ML-r2SCAN+rVV10 gives monoclinic Ga₂Se₃ (010) covered by rhombohedral Ni₃S₂ (101̄1) (remark: this method failed a lab check) a work of separation of 0.67 J/m².

ML-r2SCAN+rVV10 predicts that the (001) surface of CsLiCdTe2 (Cccm) has an ionization energy of 3.50 eV.

ML-HSE06 predicts that the (001) surface of SrMg3Ru2O9 (P21/c) (from the bulk band edges) has an ionization energy of 6.09 eV.

ML-r2SCAN+rVV10 predicts that Bi₂Cl₉NaRb₂ (P1̄) has a hole mass of 2.68 m_e.

ML-r²SCAN predicts that a-Ta₂O₅-Nb₂O₅-P₂O₅ (molar ratio 66:24:10) (remark: a learned potential made the glass) has a static dielectric constant of 18.0.

ML-r²SCAN gives the (01-18) surface of Ba3Au4 (R-3) a work function of 2.49 eV.

ML-r2SCAN+rVV10 gives Rh(111) on BaWO4(001) (scheelite structure) (remark: this method failed a lab check) a work of separation of 0.82 J/m².

ML-r²SCAN predicts that a (0001)-oriented surface of C₂TaZr (R3̄m) has a work function of 3.13 eV.